Surrogate-model predictions

monoclinic HfO2, complex of a magnesium atom occupying a hafnium site and nickel substituting for hafnium / ML-predicted HSE06 / binding energy, neutral complex from neutral partners 1 eV
SiC (P63mc), vacancy-assisted Mo on Si sites (with V_Si) in charge state -2, 4H / ML-predicted r2SCAN / rate-limiting migration barrier 3.73 eV
sapphire (Al2O3), In on Al's site next to Nb on Al's site / surrogate HSE06 / binding energy (positive if they attract) (In_Al(0) + Nb_Al(-1) → In_Al–Nb_Al(-1)) 0.46 eV
alpha-quartz SiO2, Cu_Si-Na_i pair / ML-estimated HSE06 / binding energy for E_F pinned at mid-gap 2.92 eV
monoclinic ZrO2, complex of Li in place of one Zr atom and an O interstitial / surrogate HSE06 (remark: shallow levels aren't counted) / ε(0/-1) − E_V 1.35 eV